Estimates from a network trained on simulations for real and hypothetical materials (not first-principles results)

ML-r2SCAN meta-GGA run on Zr15GeO32 [Cm] (remark: without LO-TO splitting) finished: top zone-centre optical mode = 775 cm^-1
ML-HSE06 hybrid DFT run on Ac4Ti3O12 [I4/mmm] finished: ion-clamped dielectric constant = 4.83
ML-r2SCAN meta-GGA run on Al7Ga7MoO24 [P-3] finished: r2SCAN high-frequency relative permittivity = 4.04
ML-r2SCAN meta-GGA run on Ru2O [Cmcm], (010) slab finished: surface formation energy = 0.51 J/m2